These calculated values have been blurred a little, so none is exact

Ru migration by the interstitial mechanism in BN in F-43m (zinc-blende, charge +2) was studied in approximate r2SCAN, where its migration barrier (in all three dimensions) equals 4.01 eV.

A complex of a vacancy on the oxygen sublattice and a substitutional zinc impurity at the aluminum site in alpha-alumina in R-3c was studied in approximate HSE06, where its binding energy (positive if they attract) (Zn_Al(0) + v_O(+2) → Zn_Al–v_O(+2)) equals 0.68 eV.

Within approximate HSE06, a complex of a substitutional phosphorus impurity at the silicon site and a substitutional boron impurity at the silicon site in 3C-silicon carbide is found to have a binding energy (positive if they attract) (B_Si(-1) + P_Si(+1) → B_Si–P_Si(0)) of 0.93 eV.

Within approximate r2SCAN, Au migration by the interstitial mechanism in Si3N4 in P63/m (β-phase, charge +1) is found to have a migration barrier (along [0 0 1]) of 0.69 eV.